Estimates for ideal, clean interfaces

With ML-predicted r2SCAN+rVV10, we obtain for Fm-3m Ca(110) on P6/mmm YSi2(10-11) an interfacial work of separation of 1.5 J m⁻².
With ML-predicted r2SCAN+rVV10, we obtain for Immm Li2PdO2(001) on F-43m AlP(111)B an interfacial work of separation of 0.4 J m⁻².
With ML-predicted r2SCAN+rVV10, we obtain for the Ti-terminated CaTiO₃(010) (orthorhombic perovskite type)–Os(0001) interface (remark: this method failed a lab check: a work of adhesion's change between two substrates) an interfacial work of separation of 1.7 J m⁻².
With ML-predicted r2SCAN+rVV10, we obtain for Fm-3m ThN(100) on P-6m2 LiPd(10-11) an interfacial work of separation of 2.1 J m⁻².
Calculations on Cmcm HfSi2(010) on C2/m Hf2Te(100) with ML-predicted r2SCAN+rVV10 yield an interfacial work of separation of 2.6 J m⁻².
With ML-predicted r2SCAN+rVV10, we obtain for P4̄3m Cu₃TaS₄(100) covered by Cmcm ZrSi(010) (remark: this method failed a lab check: work of separation) an interfacial work of separation of 1.3 J m⁻².
With ML-predicted r2SCAN+rVV10, we obtain for Pmmn Ag₃Sn(100) covered by Pm3̄m YZn(110) an interfacial work of separation of 2.1 J m⁻².
With ML-predicted r2SCAN+rVV10, we obtain for Pm3̄m LuPd(110) covered by P6₂22 TaGe₂(101̄1) an interfacial work of separation of 2.8 J m⁻².
Calculations on Cmcm SnSe(010) covered by P6/mmm SrPd₅(101̄0) with ML-predicted r2SCAN+rVV10 (remark: this method failed a lab check: work of separation) yield an interfacial work of separation of 1.8 J m⁻².
Calculations on CuZn(110) on IrSi(011) (MnP structure) with ML-predicted r2SCAN+rVV10 (remark: this method has passed no lab check, and failed one on pairs that react) yield an interfacial work of separation of 2.6 J m⁻².
Calculations on the Zr-terminated CaZrO₃(010) (orthorhombic perovskite type)–CuAu(101) interface with ML-predicted r2SCAN+rVV10 (remark: this method failed a lab check: a work of adhesion's change between two substrates) yield an interfacial work of separation of 1.2 J m⁻².
With ML-predicted r2SCAN+rVV10, we obtain for P4̄2₁m BaSe₃(001) covered by Cmcm Nb₂B₃(010) (remark: this method failed a lab check: work of separation) an interfacial work of separation of 2.8 J m⁻².
With ML-predicted r2SCAN+rVV10, we obtain for Imm2 SrSi6N8(100) on P41212 TeO2(101) an interfacial work of separation of 1.9 J m⁻².
Calculations on Pm3̄m TbHg(111) covered by I4/mcm Hf₂Ge(112) with ML-predicted r2SCAN+rVV10 yield an interfacial work of separation of 3.2 J m⁻².
Calculations on Pnma Sr₂Sn(101) covered by Fm3̄m Cu(110) with ML-predicted r2SCAN+rVV10 (remark: this method failed a lab check: work of separation) yield an interfacial work of separation of 1.9 J m⁻².
With ML-predicted r2SCAN+rVV10, we obtain for I4/mmm NbPd3(001) on Pnma Sb2Se3(100) (remark: this method failed a lab check: work of separation) an interfacial work of separation of 2.4 J m⁻².